The ML-estimated lattice parameter c of Na3NdBi2 (P-3m1, No. 164) is on the order of 7.68 Å.